Predictions of a model fitted to DFT for known or invented materials (not first-principles results).

Formula & Theory & Unrelaxed interfacial cleavage energy [J m-2] \\
\hline
Sc(0001)/ML MoSSe (S side down) & ML-r2SCAN+rVV10 & 3.0 \\